ML estimates (not simulated directly):

formula & theory & remark & threshold-voltage change (ΔVTH) [V] \\
\hline
amorphous SiO₂–HfO₂ dielectric stack incorporating a layer of Sr–La–O with cation fractions of 75% Sr and 25% La & ML-DFT (r2SCAN) & a learned potential made the glass; this method failed a lab check; the HfO2 is largely crystalline & -1.06 \\
amorphous SiO₂–HfO₂ dielectric stack incorporating a layer of Ta–Zr–O with cation fractions of 50% Ta and 50% Zr & ML-DFT (r2SCAN) & a learned potential made the glass; this method failed a lab check; the HfO2 is largely crystalline & -0.12 \\
amorphous SiO₂–HfO₂ dielectric stack incorporating a layer of B–Sn–O with cation fractions of 50% B and 50% Sn & ML-DFT (r2SCAN) & a learned potential made the glass; this method failed a lab check; the HfO2 is largely crystalline & -0.08 \\
amorphous SiO₂–HfO₂ dielectric stack incorporating a layer of In–Yb–O with cation fractions of 50% In and 50% Yb & ML-DFT (r2SCAN) & a learned potential made the glass; this method failed a lab check; the HfO2 is largely crystalline & -0.17 \\
amorphous SiO₂–HfO₂ dielectric stack incorporating a layer of V–Ge–O with cation fractions of 50% V and 50% Ge & ML-DFT (r2SCAN) & a learned potential made the glass; this method failed a lab check; the HfO2 is largely crystalline & -0.17 \\
amorphous SiO2/HfO2 with an oxide layer of 75% Ti and 25% La & ML-DFT (r2SCAN) & a learned potential made the glass; this method failed a lab check; the HfO2 is largely crystalline & -0.22 \\
amorphous SiO₂–HfO₂ dielectric stack incorporating a layer of Ag–Sr–O with cation fractions of 50% Ag and 50% Sr & ML-DFT (r2SCAN) & a learned potential made the glass; this method failed a lab check; the HfO2 is largely crystalline & -1.17 \\
amorphous SiO2/HfO2 with an oxide layer of 50% Tc and 50% Sc, at 3.6×10¹⁴ cations/cm² & ML-DFT (r2SCAN) & a learned potential made the glass; this method failed a lab check; the HfO2 is largely crystalline & -0.21 \\
amorphous SiO₂–HfO₂ dielectric stack incorporating a layer of Ce–Nb–O with cation fractions of 50% Ce and 50% Nb & ML-DFT (r2SCAN) & a learned potential made the glass; this method failed a lab check; the HfO2 is largely crystalline & -0.44 \\
amorphous SiO₂–HfO₂ dielectric stack incorporating a layer of Mo–Pb–O with cation fractions of 75% Mo and 25% Pb & ML-DFT (r2SCAN) & a learned potential made the glass; this method failed a lab check; the HfO2 is largely crystalline & -0.47 \\
amorphous SiO₂–HfO₂ dielectric stack incorporating a layer of Li–Ti–O with cation fractions of 50% Li and 50% Ti & ML-DFT (r2SCAN) & a learned potential made the glass; this method failed a lab check; the HfO2 is largely crystalline & -0.63 \\
amorphous SiO₂–HfO₂ dielectric stack incorporating a layer of Rb–Lu–O with cation fractions of 75% Rb and 25% Lu & ML-DFT (r2SCAN) & a learned potential made the glass; this method failed a lab check; the HfO2 is largely crystalline & -1.69 \\
amorphous SiO₂–HfO₂ dielectric stack incorporating a layer of Tl–Nd–O with cation fractions of 50% Tl and 50% Nd & ML-DFT (r2SCAN) & a learned potential made the glass; this method failed a lab check; the HfO2 is largely crystalline & -0.88 \\
amorphous SiO2/HfO2 with an oxide layer of 50% Eu and 50% Ce & ML-DFT (r2SCAN) & a learned potential made the glass; this method failed a lab check; the HfO2 is largely crystalline & -0.46 \\
SiO₂/HfO₂ (amorphous, dipole layer: Ge oxide, cation dose: 3.6×10¹⁴/cm²) & ML-DFT (r2SCAN) & a learned potential made the glass; this method failed a lab check; the HfO2 is largely crystalline & -0.06 \\
amorphous SiO₂–HfO₂ dielectric stack incorporating a layer of Sc–Ga–O with cation fractions of 75% Sc and 25% Ga & ML-DFT (r2SCAN) & a learned potential made the glass; this method failed a lab check; the HfO2 is largely crystalline & -0.09 \\
amorphous SiO₂–HfO₂ dielectric stack incorporating a layer of W–Yb–O with cation fractions of 50% W and 50% Yb & ML-DFT (r2SCAN) & a learned potential made the glass; this method failed a lab check; the HfO2 is largely crystalline & -0.10 \\
amorphous SiO₂–HfO₂ dielectric stack incorporating a layer of Zr–Nb–O with cation fractions of 75% Zr and 25% Nb & ML-DFT (r2SCAN) & a learned potential made the glass; this method failed a lab check; the HfO2 is largely crystalline & -0.09 \\
amorphous SiO2/HfO2 with an oxide layer of 50% Sc and 50% Tb & ML-DFT (r2SCAN) & a learned potential made the glass; this method failed a lab check; the HfO2 is largely crystalline & -0.28 \\
a-SiO₂/PdO_x/a-HfO₂ & ML-DFT (r2SCAN) & a learned potential made the glass; this method failed a lab check; the HfO2 is largely crystalline & -0.40 \\
amorphous SiO₂–HfO₂ dielectric stack incorporating a layer of Ge–Bi–O with cation fractions of 75% Ge and 25% Bi & ML-DFT (r2SCAN) & a learned potential made the glass; this method failed a lab check; the HfO2 is largely crystalline & -0.36 \\
amorphous SiO2/HfO2 with an oxide layer of 75% Nb and 25% Ho & ML-DFT (r2SCAN) & a learned potential made the glass; this method failed a lab check; the HfO2 is largely crystalline & -0.15 \\
amorphous SiO2/HfO2 with an oxide layer of 75% Sc and 25% Mg & ML-DFT (r2SCAN) & a learned potential made the glass; this method failed a lab check; the HfO2 is largely crystalline & -0.19 \\
amorphous SiO₂–HfO₂ dielectric stack incorporating a layer of Sc–Li–O with cation fractions of 75% Sc and 25% Li & ML-DFT (r2SCAN) & a learned potential made the glass; this method failed a lab check; the HfO2 is largely crystalline & -0.41 \\